| compound | symmetry | case | theory | remark | result |
|---|---|---|---|---|---|
| AgSb5As4S11 | F-43m, No. 216 | - | ML-r2SCAN | - | εs 25.0 |
| Tl3Gd(110) | Fm-3m, No. 225 | - | ML-r2SCAN | - | work function 3.75 eV |
| Ca4AcMgH13 | P41212 | - | ML-r2SCAN | - | shear elastic modulus 34.0 GPa |
| GaScSbAs | P3m1, No. 156 | - | ML-r²SCAN+rVV10 | - | bulk modulus B0 67 GPa |
| AgMg (110) in contact with Ta2O5 (110) | - | - | ML-r²SCAN+rVV10 | this method failed a lab check | W_sep 1.22 J m⁻² |
| NbTi2BiK2O9 | Pmm2, No. 25 | - | ML-r2SCAN | - | bulk modulus B0 96 GPa |
| RbPuO5C | P63/mmc, No. 194 | - | ML-r2SCAN | - | average electron effective mass 11.3 m_e |
| ScYTe3 | Cmcm, No. 63 | - | ML-r2SCAN | - | Tr(κL)/3 of the isotopically pure material at 300 K (BTE, r2SCAN functional) 1.57 W/m-K |
| Cu (111) in contact with KBr (110) | - | - | ML-r²SCAN+rVV10 with HSE06 band edges | - | n-type SBH 2.30 eV |
| Pd3CoY4(113) | P4/mmm, No. 123 | - | ML-r2SCAN | - | work function 3.26 eV |
| WTa3SeS7(11-20) | R3m, No. 160 | - | ML-r²SCAN+rVV10 | - | work function 5.21 eV |
| BiY3N2 | I4/mmm, No. 139 | - | ML-r2SCAN | - | formation energy per atom -1.58 eV atom⁻¹ |
| WSrON2 | P1, No. 1 | C_N center | ML-HSE06 | further charges may be stable | (0/1-) CTL above the VBM 0.65 eV |
| LaScGe3 | Cmcm, No. 63 | - | ML-r2SCAN | - | bulk modulus B0 79 GPa |
| glassy BH (atomic ratio B:H = 96:4, density 2.427 g/cm³) | - | - | ML-r2SCAN | a learned potential made the glass | ε(0) 17.5 |
| Rh alloyed with Sb (T = 750 K) | - | - | ML-r2SCAN | - | free energy of grain boundary segregation -0.65 eV |